Learned estimates of DFT results (not calculations):

Nb3BiCl4O8 in C2/m | ML-r2SCAN+rVV10 | incompressibility: 53 GPa
Hf3Pd2CuAl3 intermetallic in P-62m | ML-r²SCAN | incompressibility: 150 GPa
Zr9O2Bi4 in C2/m | ML-r²SCAN | incompressibility: 109 GPa
bismuth sulfide (Bi2S) in P-3m1 | ML-r2SCAN+D4 | incompressibility: 35.0 GPa
C32H32N2O4S4 in P-1 | ML-r²SCAN | incompressibility: 11.2 GPa
Ba3Rh2Zn4 intermetallic in C2/m | ML-r²SCAN | incompressibility: 40.1 GPa
CdGa2SnSbP3 in Pna21 | ML-r²SCAN | incompressibility: 65 GPa
Al5Nb3O12 in P63/m | ML-r²SCAN | incompressibility: 212 GPa
BaSr3Mg4 in P4/mmm | ML-r²SCAN | incompressibility: 19.3 GPa
NaCu7B8F48 in Fm-3m | ML-r²SCAN | incompressibility: 37.8 GPa
yttrium hafnium scandium phosphide (YHfSc2P4) in P2/m | ML-r²SCAN | incompressibility: 111 GPa
calcium niobium carbide (CaNb3C3) in I4132 | ML-r²SCAN | incompressibility: 182 GPa
strontium yttrium manganese selenide (SrYMnSe4) in P21/m | ML-r2SCAN+rVV10 | incompressibility: 45.3 GPa
Ti2AlB2 in P-6m2 | ML-r²SCAN | incompressibility: 167 GPa
BaSr2GeO4(O2) in Cmc21 | ML-r2SCAN+rVV10 | incompressibility: 70 GPa
K2MgCdSb2 in P-4m2 | ML-r2SCAN+rVV10 | incompressibility: 27.2 GPa
lanthanum iridium oxide (La6IrO12) in R-3 | ML-r²SCAN | incompressibility: 128 GPa
Ca2Mg(ZrO3)3 in Cc | ML-r²SCAN | incompressibility: 142 GPa
lutetium nickel aluminum boride (LuNi3AlB) in P6/mmm | ML-r²SCAN | incompressibility: 163 GPa
Sr4Be4SiSnGe2 in P4/mmm | ML-PBEsol | incompressibility: 50.2 GPa
calcium palladium oxide (Ca3PdO4) in I-43m | ML-r²SCAN | incompressibility: 123 GPa
Sr3Pd2 intermetallic in P4/mbm | ML-r²SCAN | incompressibility: 34.6 GPa
SnSr2CaIn4 intermetallic in R-3m | ML-r²SCAN | incompressibility: 36.2 GPa
Sr4PtBO3S in P4/nmm | ML-LDA | incompressibility: 90 GPa